We used a machine-learned model to estimate what the named method would give for every value below; these are not calculations or measurements. Some random noise has been added.

Within ML-estimated r2SCAN meta-GGA, the dopant segregation energy for an interstitial Sc atom where Ni$_2$Ge (Co2Si type) meets Si(110) (remark: an idealized interface) comes to -2.3 eV.
Question: For a film of Ag(001) on fluorite-type CoSi$_2$(111) with C at an areal density of 6.1 nm^-2 at the interface (remark: not checked against measurements), what is the relaxed adhesion energy (work per area to split the interface, minimized over which surface keeps the impurity) in ML-estimated r2SCAN meta-GGA? Answer: 1.09 J m⁻².
Based on ML-estimated r2SCAN meta-GGA, the segregation energy (dopant energy at the best interface site minus that inside the semiconductor) for the P-on-Ge substitution at the VSi$_2$/Ge(110) interface (remark: an idealized interface) is estimated at -2.0 eV.
With ML-estimated HSE06 hybrid DFT, the pairing energy (neutral pair from neutral constituents, > 0 is attractive) for Pd at an interstitial site adjacent to Cl at the S position in molybdenite (MoS$_{2}$) (No. 194) is 0.40 eV.
Method: ML-estimated HSE06 hybrid DFT; property: binding energy (positive if they attract) (between neutral defects); structure: a substitutional Mo impurity neighboring a substitutional Zr impurity in diamond-cubic germanium (#227); value: about 2.00 eV.
In this work, the relaxed work of adhesion for the NiAl(110)-on-VSi-terminated A15-type V$_3$Si(001) interface carrying F at a coverage of 0.21 ML (remark: this method has passed no lab check, and failed one on pairs that react) at the ML-estimated r²SCAN+rVV10 level is 1.9 J m⁻².
Density functional theory with ML-estimated r2SCAN meta-GGA puts the segregation energy per dopant atom for the HfRu/Si(001) heterointerface hosting Cu at an interstitial site (remark: an idealized interface) at -1.5 eV.
Result for the gold interstitial paired with the scandium interstitial in m-HfO₂, ML-estimated HSE06 hybrid DFT level, binding energy (positive if they attract) (between neutral defects): about 2.2 eV.
The ML-estimated r2SCAN meta-GGA data give the segregation energy (minimum dopant energy over interface sites minus its energy within the semiconductor) for As substituting for Si placed at the IrGe-on-Si(111) interface (remark: an idealized interface) as 0.2 eV.
